Machine-learning estimates for possibly hypothetical materials:

ML-HSE06 + SOC gives the In0.4375Al0.25Ga0.3125As0.4375Sb0.5625/In0.3125Ga0.6875As0.25Sb0.75 heterojunction on ZnTe(110) (remark: this method failed a lab check) a valence band offset (first layer relative to the second layer) of -0.28 eV. ML-HSE06 + SOC gives the Mg0.8125Zn0.1875S/In0.6875Ga0.3125As0.1875P0.8125 heterojunction on GaAs(110) (remark: this method failed a lab check) a valence band offset (first layer relative to the second layer) of -2.13 eV. ML-HSE06 + SOC predicts that the Ge0.5625Si0.4375/Ge0.84375Si0.15625 heterojunction on Si0.75Ge0.25(001) (remark: this method failed a lab check) has a valence band offset (first layer relative to the second layer) of -0.30 eV. ML-HSE06 + SOC predicts that the GaAs/Al0.25Ga0.75As0.875P0.125 heterojunction on GaP(110) (remark: this method failed a lab check) has a valence band offset (first layer relative to the second layer) of 0.23 eV. ML-HSE06 + SOC predicts that the Al0.6875In0.3125P/GaAs heterojunction on InAs(001) (remark: this method failed a lab check) has a valence band offset (first layer relative to the second layer) of -0.64 eV. ML-HSE06 + SOC predicts that the In0.125Al0.875As0.9375P0.0625/Al0.4375In0.5625P heterojunction on AlP(001) (remark: this method failed a lab check) has a valence band offset (first layer relative to the second layer) of 0.27 eV. ML-HSE06 + SOC predicts that the InP/ZnTe0.5625S0.4375 heterojunction on InP(001) (remark: this method failed a lab check) has a valence band offset (first layer relative to the second layer) of -0.13 eV. ML-HSE06 + SOC predicts that the GaSb0.375As0.625/GaSb heterojunction on GaSb(001) (remark: this method failed a lab check) has a valence band offset (first layer relative to the second layer) of -0.08 eV. ML-HSE06 + SOC gives Zn0.125Cd0.125Mg0.75S0.75Se0.25/In0.875Al0.125P on GaAs(001) (remark: this method failed a lab check) a valence band offset (first layer relative to the second layer) of -1.50 eV. ML-HSE06 + SOC gives the Ga0.4375In0.5625As/In0.6875Ga0.3125As0.375P0.625 heterojunction on GaSb(001) (remark: this method failed a lab check) a valence band offset (first layer relative to the second layer) of 0.14 eV. ML-HSE06 + SOC predicts that the In0.1875Ga0.8125As0.9375Sb0.0625/Sn heterojunction on InP(110) (remark: this method failed a lab check) has a valence band offset (first layer relative to the second layer) of -0.44 eV. ML-HSE06 + SOC predicts that the GaP0.25As0.75/Al0.125Ga0.875As0.25P0.75 heterojunction on GaAs(001) (remark: this method failed a lab check) has a valence band offset (first layer relative to the second layer) of 0.20 eV. ML-HSE06 + SOC gives In0.1875Al0.25Ga0.5625As/Al0.375Ga0.625As0.0625P0.9375 on GaAs(110) (remark: this method failed a lab check) a valence band offset (first layer relative to the second layer) of 0.48 eV. ML-HSE06 + SOC predicts that the InP0.1875As0.8125/Ga0.375In0.625As heterojunction on InAs(001) (remark: this method failed a lab check) has a valence band offset (first layer relative to the second layer) of -0.17 eV. ML-HSE06 + SOC predicts that In0.625Al0.375P/AlAs0.875P0.125 on Ge(001) (remark: this method failed a lab check) has a valence band offset (first layer relative to the second layer) of -0.04 eV. ML-HSE06 + SOC predicts that the In0.1875Al0.75Ga0.0625As0.9375P0.0625/Al0.3125Ga0.6875As0.8125P0.1875 heterojunction on In0.3125Ga0.6875As(001) (remark: this method failed a lab check) has a valence band offset (first layer relative to the second layer) of -0.30 eV.